Estimates, from a fitted model

Each compound, then its ML-estimated melting point [K]
ZrF2 = 1421
AgSbAu2Se6 (space group R-3) = 762
KSeCO = 600
Li3AlBr6 = 614
LiCo = 929
CsCdI3 = 709
Zr5Sb2 = 2011
HfCuCl6 = 711
AuZr = 1896
CaCl2O6 = 600
Br7TcTl = 464
AgY2Se3I = 1510
S8O23 = 283
Rh3Ni4 = 1650
EuCdSnS4 = 1256
SCl4 = 254
Sb2Te2O = 813
MoSr2O5 = 1706
VCl5 = 319
AlFeAgAu5 = 1087
EuGd2Cl8 = 967
Ni0.85Sc0.15Fe2Si = 1549
Nd26Mg9Ru8 = 977
Na5Te3 = 1133